{"compound": "tetragonal IrPd₂Zn₃", "space_group": "P4/mmm", "system": "(1 1 3) slab", "method": "ML-DFT (r2SCAN)", "surface formation energy [J/m²]": 1.73}